- As$_2$ZnO$_4$ (Fddd, orthorhombic): ML-DFT-HSE06 estimated E$_{gap}$ 4.38 eV